Q: What does ML-DFT (r2SCAN) give for Pd2Ni4Zr15Se30 (P-1)?
A: The Young's modulus is 76 GPa.

Q: What does ML-DFT (r2SCAN) give for Al2BaO4 (R-3m)?
A: The Young's modulus is 91 GPa.